Surrogate-model predictions

ML-HSE06 gives the +2 state of Cu_i in ZnS in F-43m (zinc-blende) an activation energy for migration of 0.48 eV.
surrogate r2SCAN gives I_i, q = -1 in θ-Al2O3 a rate-limiting migration barrier of 1.1 eV.